Task: estimate the ML-HSE06 result for the (10-10) face of Co$_{2}$O$_{6}$Te (space group P321, trigonal) (from the bulk band edges).
Answer: EA 6.01 eV